According to an ML model of a dielectric-dependent hybrid + spin-orbit coupling, Na0.5Ag0.5TaO3/KTa0.25Sb0.75O3 on LaAl0.75Ga0.25O3(001) (remark: this method failed a lab check) has a hole barrier from the first layer into the second of 1.4 eV.
At the ML-r2SCAN+rVV10 with HSE06 band edges level, monolayer BiOBr on RhTe2 (remark: this method failed a lab check) shows an electron barrier of 0.2 eV.
According to ML-r2SCAN+rVV10, a neutral Se-site vacancy (V(Se)) in Ag₂CdSiSe₃S in #8 (Se-rich limit) has a formation energy of 2.0 eV.
At the ML-r²SCAN level, the (112) surface plane of PrPdSb₂ in #129 shows a work function of 4.1 eV.
According to ML-r²SCAN, a dilute As solute in Ru in P63/mmc has a heat of solution from its element of 0.7 eV.
According to ML-r²SCAN, the (110) surface of AcPdSi in P213 has an adsorption energy of N by r2SCAN of -1.3 eV.
At the ML-r2SCAN+rVV10 with HSE06 band edges level, Sn (100) on Hf-terminated SrHfO₃ (101) (orthorhombic perovskite type) shows an electron barrier of 2.4 eV.
According to ML-r2SCAN+rVV10, C₁₁H₁₁NO₃S₂ in #2 has an electron effective mass of 6 electron masses.
At the ML-r²SCAN level, the (041) surface plane of Zr₅Al in #65 shows a work function of 3.6 eV.
According to ML-r2SCAN+rVV10, a film of TiAlN₂ (001) [rock salt (100)] on SnSb₂Te₄ (0001) (remark: this method failed a lab check) has a work of separation of 1.0 J/m².
At the ML-r2SCAN+rVV10 level, ZnCdSe₂ in #1 shows a hole mass of 0.7 m_e.
At the ML-r²SCAN level, NiAs₃ in #204 shows a formation energy of -0.2 eV per atom.
At the ML-r2SCAN+rVV10 with HSE06 band edges level, I4/mmm MoSi2(101) on C2/c CaGa4O7(110) (remark: this method failed a lab check) shows an electron barrier of 0.5 eV.
According to ML-r²SCAN, Pa₅Hg₂Pd in #140 has a plasma frequency of 2.4 eV.
According to ML-r²SCAN, the (100) surface plane of Ag₃VO₄ (silver orthovanadate) in #215 has an ionization energy of 5.5 eV.
According to ML-r²SCAN, Cu₂HfO₃ in #15 has a shear modulus of 28 GPa.
According to ML-r²SCAN, Ba₄ZnGa₇Ir₃Rh in #115 has a formation energy of -0.6 eV per atom.
According to ML-r²SCAN, Ba₅Sc₆O₁₄ in #36 has a shear modulus of 37 GPa.
According to ML-HSE06 + spin-orbit coupling, a GaAs₀.₁₈₇₅Sb₀.₈₁₂₅/In₀.₈₇₅Ga₀.₁₂₅As₀.₁₂₅Sb₀.₈₇₅ heterostructure, strained to Al₀.₇₅Ga₀.₂₅P (001) (remark: this method failed a lab check) has an electron barrier from the first layer into the second of -0.5 eV.
According to ML-r2SCAN+U, C4H8CoO7 in P-1 (at 300 K) has an isotopically pure lattice thermal conductivity of 2.2 W/(m K).
According to ML-HSE, a F substitutional on O (F(O)) in Ag₂GeO₃ (silver metagermanate) in #19 (remark: further charges may be stable) has a transition level above valence band (+1/0) of 1.2 eV.
According to ML-r2SCAN+rVV10 with HSE06 band edges, the AlInP₂ (112) [zincblende (110)]/TaON (100) interface has a valence offset (film less substrate) of 1.8 eV.
According to ML-r²SCAN, Mg₀.₅₁La₀.₄Hf₀.₀₉O₁.₂₉ glass (remark: a learned potential made the glass) has a static dielectric constant of 19.
According to ML-r2SCAN+U, SrCuF₄ in #88 has an estimated band gap of 3.3 eV.